Surrogate-model predictions

Formula  Theory  Remark  Result
P42/mnm TaO2(100) on P2/c MgWO4(110)  surrogate r2SCAN+rVV10  this method failed a lab check: work of separation  work of separation per unit area 1.47 J/m²
Bi(0001) on Si-ended Mo3Si(110) (A15 structure)  surrogate r2SCAN+rVV10  this method has passed no lab check, and failed one on pairs that react  interface separation energy 1.01 J/m²
hexagonal Ru(0001) deposited on chalcopyrite CuBS₂(110)  surrogate r2SCAN+rVV10  this method failed a lab check: work of separation  work of separation per unit area 1.82 J/m²
tetragonal CoPt(001) deposited on cubic GaAs(100)  surrogate r2SCAN+rVV10  this method failed a lab check: work of separation  work of separation per unit area 3.1 J/m²
La(111)/CaO(110)  surrogate r2SCAN+rVV10  this method failed a lab check: a work of adhesion's change between two substrates  interface separation energy 1.68 J/m²
orthorhombic Nb₂B₃(010) deposited on orthorhombic Nb₃B₄(001)  surrogate r2SCAN+rVV10  -  work of separation per unit area 6.77 J/m²
Pd(111)/NbSi₂(112̄1)  surrogate r2SCAN+rVV10  this method has passed no lab check, and failed one on pairs that react  interface separation energy 4.55 J/m²
cubic PbF₂(111) deposited on tetragonal Ba₄As₂O(001)  surrogate r2SCAN+rVV10  -  work of separation per unit area 0.64 J/m²